Neural-network predictions

compound & symmetry & system & method & E_vac − E_F [eV] \\
\hline
Er2CaGe2 & P21212 & (1 1 1)-oriented surface & ML-GGA-PBEsol & 3.18 \\
ZrH & Fm-3m & (111) surface & ML-r²SCAN & 3.87 \\